Surrogate-model predictions

ML-r2SCAN+rVV10 predicts that ThNi2(0001) [P6/mmm]/BiSe2(10-1) [C2/m] (remark: this method failed a lab check: work of separation) has a work of separation of 2.64 J/m².